Machine-learning estimates for known or invented materials:

Within ML-r2SCAN, the (001) surface of Zr5In4Sb5WO7 in C2/m is found to have a surface energy of 0.24 J/m2.
Within ML-r2SCAN+rVV10, La10Ge3Bi3Se2S2 in No. 12 is found to have a plasma frequency of 2.39 eV.
Within ML-r2SCAN with HSE06's shift, non-crystalline Ge0.47Se0.44Te0.09 (remark: a learned potential made the glass; this method failed a lab check) is found to have an estimated Tauc gap of 0.81 eV.
an InBi/GaSb(100) Schottky contact was studied in ML-r2SCAN with HSE06 band edges (remark: this method failed a lab check), where its electron barrier equals 0.47 eV.